# A fitted model's guesses for materials that may not exist (not first-principles results)

## monoclinic Ga$_{2}$Se$_{3}$(010)/cubic LaAlO$_{3}$(110)
ML-r²SCAN+rVV10 with HSE06 band edges results
valence band offset E$_{v}$(Ga$_{2}$Se$_{3}$) − E$_{v}$(LaAlO$_{3}$): 2.51 eV

## C$_{6}$H$_{7}$NV$_{2}$S (Pc, No. 7), hydrogen vacancy ($\mathrm{Vac_{H}}$)
ML-DD-RSH-CAM results
remark: further charges may be stable
ε(0/−) − E$_{v}$: 2.95 eV

## (101) AuLiNb$_{2}$Te$_{4}$ surface (C2/m, No. 12)
ML-r²SCAN+rVV10 results
surface energy per unit area: 0.45 J/m2

## (100) Ca$_{3}$InAs$_{3}$ surface (Pnma, No. 62)
ML-r²SCAN+rVV10 results
ionization potential: 3.47 eV

## Zr$_{8}$SnTe$_{7}$Se$_{32}$ (C2/m, No. 12)
ML-hybrid DFT (HSE06) results
predicted bandgap: 0.76 eV

## Sc$_{4}$Ir$_{3}$Zn (I4/mmm, No. 139)
ML-DFT (r2SCAN) results
predicted bandgap: 0.00 eV

## AcPtAuAl$_{2}$ (P4/nmm, No. 129)
ML-DFT (r2SCAN) results
predicted bandgap: 0.00 eV

## ZnGa$_{2}$SiAs$_{4}$ (I$\bar{4}$2m, No. 121), zinc vacancy ($\mathrm{V_{Zn}}$), defect formation energy minimized over growth conditions
ML-r²SCAN with HSE06 band edges results
remark: further charges may be stable
formation energy with the Fermi level at midgap: 0.96 eV

## (011) Ba$_{4}$ZrN$_{4}$ surface (P$\bar{1}$, No. 2)
ML-DFT (r2SCAN) results
surface energy per unit area: 0.54 J/m2

## MgZnFeO$_{4}$ (Imma, No. 74)
ML-r²SCANh results
ε$_{∞}$: 5.13

## SrGa2Te4 (Fddd)
ML-r²SCAN+rVV10 results
direction-averaged phonon thermal conductivity of the isotopically pure crystal at 300 K from the Boltzmann transport equation with r2SCAN: 1.43 W/(m K)

## (211) Pr$_{2}$PbSn$_{2}$ surface (P4/mbm, No. 127)
ML-DFT (r2SCAN) results
electron work function: 3.69 eV

## CaMg2As2 (P-3m1), (10-11) surface, from the bulk band edges
ML-hybrid DFT (HSE06) results
ionization potential: 4.01 eV

## Ca6Al3Sb3Rh4 (P-62m), (10-11) surface
ML-DFT (r2SCAN) results
H adsorption energy (r2SCAN): -0.67 eV

## Zn$_{2}$PtS$_{4}$ (P4$_{1}$22, No. 91), zinc vacancy hopping, ion charge: 2, path: the easiest
ML-r²SCAN on a learned potential's paths results
activation energy for migration: 0.75 eV

## LaPdSn$_{2}$ (P2$_{1}$/m, No. 11)
ML-DFT (r2SCAN) results
bulk modulus B: 80 GPa

## Ta$_{7}$Al$_{4}$VN$_{4}$ (C2/m, No. 12)
ML-DFT (r2SCAN) results
predicted bandgap: 0.00 eV

## monolayer HfS2 on Re(10-10)
ML-r²SCAN+rVV10 results
work of separation without relaxation: 2.18 J/m2

## zinc gallium oxide (Fd$\bar{3}$m, No. 227), fluorine at the oxygen position ($\mathrm{F_{O}}$)
ML-r²SCAN with HSE06 band edges results
remark: further charges may be stable
ε(+/0) − E$_{v}$: 4.38 eV

## trigonal HfS$_{2}$(0001)/tetragonal Bi$_{2}$O$_{2}$Te(101)
ML-r²SCAN+rVV10 with HSE06 band edges results
valence band offset E$_{v}$(HfS$_{2}$) − E$_{v}$(Bi$_{2}$O$_{2}$Te): -1.49 eV

## LiZn$_{4}$BiS$_{2}$Br$_{7}$Cl$_{5}$ (P$\bar{1}$, No. 2)
ML-r²SCAN+rVV10 results
formation enthalpy: -1.07 eV atom⁻¹

## BaCa$_{3}$Ga$_{2}$Nb$_{2}$O$_{12}$ (Ibam, No. 72), neutral oxygen vacancy ($\mathrm{V_{O}}$), O-rich conditions
ML-DFT (r2SCAN) results
formation energy: 5.49 eV

## AgBaAsS$_{4}$ (Cc, No. 9)
ML-r²SCAN+rVV10 results
hole effective mass m$_{h}$*: 1.41 m0

## Hf2IrZn3 (P4mm)
ML-DFT (r2SCAN) results
modulus of rigidity: 54 GPa